# Learned estimates of DFT results

When amorphous Ge26Se51S23 is calculated with ML-r2SCAN with HSE06's shift (remark: a learned potential made the glass; this method failed a lab check), the predicted optical band gap (Tauc) is 1.9 eV. When CsSc(CO$_{3}$)$_{2}$ (No. 15) is calculated with ML-r²SCAN, the predicted electronic band gap is 4.1 eV. We ran ML-r²SCAN on Sr$_{2}$Cu$_{3}$Zn$_{4}$Ga (No. 115) and found that its K$_{0}$ is 64 GPa. We ran ML-HSE on Si replacing Al in Ca$_{3}$AlP$_{3}$ (No. 62) (remark: further charges may be stable) and found that its (0/1+) thermodynamic transition level above the valence band edge is 1.5 eV. We ran ML-r²SCAN on the (210) surface plane of ZrSn$_{26}$C$_{27}$ (No. 216) and found that its ionization energy is 4.8 eV. We ran ML-r2SCAN+rVV10 on TlMn3Se2S4 (P-3m1) and found that its unscreened plasma frequency is 2.3 eV. We ran ML-r²SCAN on CaGe$_{2}$O$_{5}$ (No. 2) and found that its conduction-band effective mass is 0.4 m₀. When the (102) surface plane of Zn$_{2}$SnSiP$_{4}$ (No. 121) is calculated with ML-r2SCAN+rVV10, the ionization energy is 5.5 eV.